Estimates, from a fitted model

Columns: ML-estimated volume per atom [Å³]; ML-estimated highest phonon frequency [meV]
Cd3H2O8STe 12.84 243
Cs3NaAlSi2P5 28.1 72.1
BaInAu3 23.5 20.1
KSe2Sm 29.9 21.9
Na2CuSeBr2O4 (space group Pnma) 18.43 105
Al2Cs4FNb11O20 14.21 95.3
Ge2O25P6RbTi3 13.49 152
Co2SiTa 12.42 39.3
Cd2Cu10In4S13 19.89 44.4
Ag2Co2B2O7 (space group P321) 10.55 158
Ge3O12RuSr4 14.11 106
AsFeZr 15.46 38.0
CuK6Te4 39.0 25.2
Ba5O18PRe3 15.33 138
rhombohedral Au2Ca3 (space group R-3) 27.7 23.2
cubic Fe0.6Cu0.4Cr2S4 (space group F-43m) 17.36 48.3
NiC2N4H8Br2 11.63 428
H3PS4Sn 19.06 227
CaCo6H4N2O5 9.32 222
Ba2Sn3PbO9 14.15 89.7
Al4CaGe4Na2O16 13.56 118
InLiO8Te3 14.77 96.6
monoclinic F3I (space group P21/c) 17.30 74.0
Cl2H2O9Sr 12.17 258